Source of all values: a machine-learned model estimating the named method's output, not calculations or measurements. Some random noise has been added.

Entry for Pd(001)/baddeleyite-type HfO2(111) with S at a dose of 1.2e15 cm^-2 between film and substrate (remark: this method failed a lab check: a work of adhesion's change between two substrates): ML-estimated r2SCAN+rVV10 relaxed film-substrate work of separation = about 0.33 J/m².
Density functional theory with ML-estimated r2SCAN+rVV10 puts the separation energy per unit area (after relaxation, impurity kept on the side that minimizes the energy) for delafossite-type PtCoO2(01-12) coated with Pd(001), with 5.8 Zr atoms per square nanometre at the boundary (remark: this method has passed no lab check, and failed one on pairs that react) at 3.46 J/m².
As for calcium hexaboride-type YB6(111) coated with Ag(111), with 6.9e14 O atoms per square centimetre at the boundary (remark: not checked against measurements), the interfacial work of separation (both surfaces relaxed, impurity retained by the one that binds it more strongly) with ML-estimated r2SCAN comes out at 0.01 J/m2.
Using ML-estimated r2SCAN, we find that the work of separation (relaxed separated slabs minus the joined interface, per unit area, with the impurity on its preferred side) for Cu(111) bonded to zircon-type HfSiO4(101) with 11.4 atoms of Cl per square nanometre in between (remark: not checked against measurements) is 0.66 J/m2.
Checked the ML-estimated r2SCAN interfacial work of separation (both surfaces relaxed, impurity retained by the one that binds it more strongly) for a layer of In(101) on a substrate of ZrSi2(001) (C49 structure) with 6.4e14 atoms/cm² of S sandwiched between them (remark: not checked against measurements) and got 0.27 J/m2.
